# Values estimated by a neural network

Crystal	Space group	Functional	Remark	Result
YOF	Pmn2₁	ML-r2SCAN+U	-	effective mass of a hole (m*h) 2.15 m0
Cu₂PtSe₄	Imma	ML-r2SCAN	without LO-TO splitting	ω_max(Γ) 252 cm^-1
B₁₀H₂₉C₁₉N₇	P4̄2₁m	ML-r2SCAN+rVV10	-	effective mass of a hole (m*h) 6.5 m0
amorphous Si41La31Al28 oxide	-	an ML model of a learned potential	-	density (d) 3.85 g cm⁻³